Values estimated by a neural network for known or invented materials

Formula  Symmetry  Case  Functional  Remark  Transition level above valence band (+1/0) [eV]
CsBSe2  I-42d  Ba_{Cs}  ML-r2SCAN with HSE06 band edges  further charges may be stable  2.64
SrCuSeF  P4/nmm  Mg_{Cu}  ML-HSE06 hybrid DFT  further charges may be stable  2.39
HgCd3S4  P-43m  interstitial Cd  ML-HSE06 hybrid DFT  further charges may be stable  1.69
AgZn3GaSe5  P1  Ga on Zn's site  ML-HSE06 hybrid DFT  further charges may be stable  1.95